Machine-learning estimates, not calculations

estimated r2SCAN+rVV10 predicts that Ag(001) on a NaCl(110) substrate (remark: this method failed a lab check: a work of adhesion's change between two substrates) has a W_sep of 0.5 J/m^2.

estimated r2SCAN+rVV10 predicts that P6/mmm VB2(10-11) on R-3m NiCl2(0001) (remark: this method failed a lab check: work of separation) has a W_sep of 0.4 J/m^2.

estimated r2SCAN+rVV10 gives cubic NdCd(111) on orthorhombic GdAlO3(110) (remark: this method failed a lab check: work of separation) a W_sep of 1.9 J/m^2.

estimated r2SCAN+rVV10 predicts that Fm-3m Pd(111) on Pm-3m ZrRh3(110) has a W_sep of 4 J/m^2.

estimated r2SCAN+rVV10 gives cubic SrSe(100) on tetragonal Cs2HgO2(110) a W_sep of 0.5 J/m^2.

estimated r2SCAN+rVV10 predicts that rhombohedral CdCN2(01-12) on monoclinic InTaO4(010) has a W_sep of 1.1 J/m^2.

estimated r2SCAN+rVV10 gives orthorhombic Ru2Si(001) on cubic Si(110) (remark: this method failed a lab check: work of separation) a W_sep of 4.6 J/m^2.

estimated r2SCAN+rVV10 gives cubic MgS(100) on cubic BaF2(110) a W_sep of 0.5 J/m^2.

estimated r2SCAN+rVV10 predicts that P63/mmc Cr2AlC(0001) on Pm-3m Ba3SnO(111) has a W_sep of 2.3 J/m^2.

estimated r2SCAN+rVV10 predicts that Pb(001) on a polar orthorhombic hafnia-type HfO2(210) substrate (remark: this method failed a lab check: a work of adhesion's change between two substrates) has a W_sep of 0.6 J/m^2.

estimated r2SCAN+rVV10 predicts that Fd-3m LuRh2(111) on Fm-3m Pb(111) has a W_sep of 2.5 J/m^2.

estimated r2SCAN+rVV10 gives tetragonal Pt2Si(101) on tetragonal Ti2N(110) a W_sep of 4.5 J/m^2.